Estimates for ideal, clean interfaces

According to ML-r2SCAN+rVV10, R-3m MgB9N(0001) on Fm-3m Mg2Sn(111) has a work per unit area to separate the interface into two free surfaces of 1.02 J/m2.
At the ML-r2SCAN+rVV10 level, Zr3Te(100) (I-4) deposited on MoN(10-10) (P63mc) shows a work per unit area to separate the interface into two free surfaces of 3.27 J/m2.